Approximate values from a learned model for possibly hypothetical materials:

According to ML-r²SCAN, Fr2CaHgIrF12 (P-3m1) has a predicted band-gap deformation potential dE_g/d ln V of 0.49 eV. According to ML-r²SCAN, AlGa3Se3Te (No. 156) has a predicted band-gap deformation potential dE_g/d ln V of 2.33 eV. At the ML-r²SCAN+U level, BiGaO9Se3 (No. 19) shows a predicted band-gap deformation potential dE_g/d ln V of -0.96 eV. According to ML-r²SCAN+rVV10, AlSe3Si (No. 162) has a predicted band-gap deformation potential dE_g/d ln V of 0.95 eV. At the ML-r²SCAN+rVV10 level, Ba5CaSe6 (P-1) shows a predicted band-gap deformation potential dE_g/d ln V of 1.81 eV. According to ML-r²SCAN, LiOPTh (No. 129) has a predicted band-gap deformation potential dE_g/d ln V of 2.58 eV. At the ML-r²SCAN+U level, CaF6Mn (No. 12) shows a predicted band-gap deformation potential dE_g/d ln V of -0.74 eV. At the ML-r²SCAN+rVV10 level, NbO5P (No. 66) shows a predicted band-gap deformation potential dE_g/d ln V of -2.74 eV. At the ML-r²SCAN+rVV10 level, Ba16CuH18O10 (No. 2) shows a predicted band-gap deformation potential dE_g/d ln V of 0.93 eV. At the ML-r²SCAN level, Ca3Al2Sb4 (P-1) shows a predicted band-gap deformation potential dE_g/d ln V of 2.62 eV. At the ML-r²SCAN level, Ag5F8In (No. 82) shows a predicted band-gap deformation potential dE_g/d ln V of 0.72 eV. According to ML-r²SCAN, Cl3Tl (No. 62) has a predicted band-gap deformation potential dE_g/d ln V of -0.31 eV.